Neither calculated nor measured, every value below is a machine-learned model's estimate of what the named method would find. Some random noise has been added.

As for Be on Si's site next to interstitial Nb in diamond cubic Si (Fd-3m), the association energy (neutral defects, positive means attraction) with estimated hybrid DFT (HSE06) comes out at about 2.35 eV.
With estimated hybrid DFT (HSE06), the interstitial trapping energy (energy before capture minus energy after, neutral charge states throughout) for a vacant site bordered by three S in substitutional positions in α-Ge with one F atom in an interstitial position attached is about 1.8 eV.
Note on Pd on Ge's site next to interstitial Co in diamond-cubic Ge (Fd-3m): binding energy (neutral defects, energy released on pairing) with estimated hybrid DFT (HSE06) is about 0.94 eV.
[estimated hybrid DFT (HSE06)] The binding energy (positive if they attract) (between neutral defects) for Be on Ge's site next to interstitial Zr in diamond-cubic Ge (Fd-3m) is 2.1 eV.
